Estimated by a model fitted to DFT

With surrogate r²SCAN+rVV10, we obtain for AuSn4(010) [Ccce] on a LaSn3(100) [Pm-3m] substrate a separation work of 1.38 J/m2.
With surrogate r²SCAN+rVV10, we obtain for CuAlS2(110) [I-42d] on a GeTe(110) [Fm-3m] substrate a separation work of 0.37 J/m2.
With surrogate r²SCAN+rVV10, we obtain for Ba2ZrO4(001) [I4/mmm] on a HfO2(111) [Fm-3m] substrate a separation work of 0.61 J/m2.
With surrogate r²SCAN+rVV10, we obtain for Al-terminated Ti2AlC(0001) with an Ir(001) overlayer (remark: this method has passed no lab check, and failed one on pairs that react) an ideal work of separation (W_sep) of 5.83 J/m2.
Calculations on MoSi2(101) [I4/mmm] on a Mo2B(101) [I4/mcm] substrate with surrogate r²SCAN+rVV10 yield a separation work of 4.21 J/m2.
With surrogate r²SCAN+rVV10, we obtain for NiCl2(0001) [R-3m] on a CsAgO(101) [I4/m] substrate a separation work of 0.19 J/m2.
Calculations on PaIr3(110) [Pm-3m] on an AlF3(10-14) [R-3c] substrate with surrogate r²SCAN+rVV10 (remark: this method failed a lab check: work of separation) yield a separation work of 1.25 J/m2.
With surrogate r²SCAN+rVV10, we obtain for HfN(001) with a Ni(001) overlayer (remark: this method has passed no lab check, and failed one on pairs that react) an ideal work of separation (W_sep) of 3.75 J/m2.
With surrogate r²SCAN+rVV10, we obtain for BaTiO3(110) [P4mm] on a CuInS2(110) [I-42d] substrate a separation work of 1.19 J/m2.
With surrogate r²SCAN+rVV10, we obtain for TaN(10-10) [P-6m2] on a CuFeO2(01-12) [R-3m] substrate (remark: this method failed a lab check: work of separation) a separation work of 2.4 J/m2.
With surrogate r²SCAN+rVV10, we obtain for Mo3B2(110) [P4/mbm] on a MgF2(100) [P42/mnm] substrate (remark: this method failed a lab check: work of separation) a separation work of 0.64 J/m2.
Calculations on P4/mbm Mo3B2(100) on I41/amd YPO4(110) with surrogate r²SCAN+rVV10 (remark: this method failed a lab check: work of separation) yield a separation work of 1.22 J/m2.
With surrogate r²SCAN+rVV10, we obtain for Zn(0001) [P63/mmc] on a NaLuS2(10-14) [R-3m] substrate (remark: this method failed a lab check: work of separation) a separation work of 0.63 J/m2.
With surrogate r²SCAN+rVV10, we obtain for Mg(10-11) [P63/mmc] on a Cr3C2(001) [Pnma] substrate a separation work of 2.6 J/m2.
With surrogate r²SCAN+rVV10, we obtain for Ag(111) [Fm-3m] on a NdHg(111) [Pm-3m] substrate a separation work of 1.76 J/m2.
Calculations on Rh(111) on NiSi2(111) (fluorite structure) with surrogate r²SCAN+rVV10 (remark: this method has passed no lab check, and failed one on pairs that react) yield an ideal work of separation (W_sep) of 4.29 J/m2.
Calculations on YZn(100) [Pm-3m] on a V(110) [Im-3m] substrate with surrogate r²SCAN+rVV10 yield a separation work of 3.38 J/m2.
Calculations on ScSb(100) [Fm-3m] on a RbI(100) [Fm-3m] substrate with surrogate r²SCAN+rVV10 (remark: this method failed a lab check: work of separation) yield a separation work of 0.25 J/m2.
Calculations on NbB2(10-11) [P6/mmm] on a TbZn(110) [Pm-3m] substrate with surrogate r²SCAN+rVV10 yield a separation work of 2.87 J/m2.
Calculations on Ta2Si(101) [I4/mcm] on a NbN(10-11) [P-6m2] substrate with surrogate r²SCAN+rVV10 yield a separation work of 4.32 J/m2.
With surrogate r²SCAN+rVV10, we obtain for BaS(100) [Fm-3m] on a MgB4(101) [Pnma] substrate a separation work of 1.41 J/m2.
With surrogate r²SCAN+rVV10, we obtain for NiSi(111) [Pnma] on an Ag(111) [Fm-3m] substrate a separation work of 2.23 J/m2.
Calculations on CaMg2As2(0001) [P-3m1] on a NiTiO3(0001) [R-3] substrate with surrogate r²SCAN+rVV10 yield a separation work of 1.66 J/m2.
Calculations on ZnGeP2(110) [I-42d] on a NaF(100) [Fm-3m] substrate with surrogate r²SCAN+rVV10 yield a separation work of 0.23 J/m2.